Estimated by a model fitted to DFT

With surrogate r2SCAN+rVV10, we obtain for trigonal Sc2C(0001) deposited on InSe(0001) (P63/mmc) (remark: this method failed a lab check: work of separation) a work of separation of 1.9 J m-2. With surrogate r2SCAN+rVV10, we obtain for Pm-3m KMgH3(110) on P213 ZrOS(110) a work of separation of 1.3 J m-2. With surrogate r2SCAN+rVV10, we obtain for Fdd2 Au2O3(010) on Pmc21 ScAlN2(100) [wurtzite (11-20)] a work of separation of 3 J m-2. Calculations on Fm-3m Cu(110) on R3m MoS2(0001) with surrogate r2SCAN+rVV10 (remark: this method failed a lab check: work of separation) yield a work of separation of 1.2 J m-2. With surrogate r2SCAN+rVV10, we obtain for cubic MnO(100) deposited on cubic NaCl(100) a work of separation of 0.4 J m-2. Calculations on orthorhombic CaCl2(010) deposited on cubic SrS(100) with surrogate r2SCAN+rVV10 yield a work of separation of 0.6 J m-2. Calculations on cubic VN(100) deposited on cubic GaSb(100) with surrogate r2SCAN+rVV10 (remark: this method failed a lab check: work of separation) yield a work of separation of 0.8 J m-2. With surrogate r2SCAN+rVV10, we obtain for orthorhombic HfSi(001) deposited on cubic Mo3Si(110) a work of separation of 4.1 J m-2. Calculations on cubic Co2MnGa(110) deposited on hexagonal ZrB2(0001) with surrogate r2SCAN+rVV10 yield a work of separation of 4.8 J m-2. Calculations on cubic GeTe(110) deposited on antiperovskite Sr3BiN(110) with surrogate r2SCAN+rVV10 yield a work of separation of 0.8 J m-2. With surrogate r2SCAN+rVV10, we obtain for cubic Laves phase HfMo2(111) deposited on α-W(111) a work of separation of 5.5 J m-2. Calculations on tetragonal TaO2(100) deposited on trigonal Co2AlSi2(01-11) with surrogate r2SCAN+rVV10 yield a work of separation of 1.3 J m-2.